Estimates for ideal, clean interfaces

When HfW2(100) on LaPt2(110) is calculated with ML-estimated r2SCAN+rVV10, the work of separation is 4.1 J/m².
We ran ML-estimated r2SCAN+rVV10 on Re(0001) on Cu2CdSnTe4(101) (remark: this method failed a lab check: work of separation) and found that its work of separation is 2.21 J/m².
We ran ML-estimated r2SCAN+rVV10 on Li(110) on Ca(111) and found that its work of separation is 1.03 J/m².
When Fe4N(100) on Ti5Te4(110) is calculated with ML-estimated r2SCAN+rVV10, the work of separation is 2.11 J/m².
We ran ML-estimated r2SCAN+rVV10 on Pm-3m NdHg(110) on Pm-3n V3Si(110) and found that its work of separation is 3.04 J/m².
We ran ML-estimated r2SCAN+rVV10 on SrMg2As2(0001) on La2TiO5(001) and found that its work of separation is 1.47 J/m².
When K(100) on NbIr(110) is calculated with ML-estimated r2SCAN+rVV10, the work of separation is 1.09 J/m².
We ran ML-estimated r2SCAN+rVV10 on TlErS2(0001) on Sr2PdO3(101) and found that its work of separation is 0.76 J/m².